Approximate values from a learned model for possibly hypothetical materials (not calculations):

[ML-r²SCAN+rVV10] KZnCsCl4 (P21/m): predicted E_gap = 5.25 eV
[ML-DFT (r2SCAN)] bismuth selenide iodide (Pnma, No. 62): predicted E_gap = 1.87 eV
[ML-DFT (r2SCAN)] Sr4RhAg3 (Pmm2, No. 25): predicted E_gap = 0.00 eV
[ML-DFT (r2SCAN)] Ti7ZnFe2C4 (P63/m, No. 176): predicted E_gap = 0.00 eV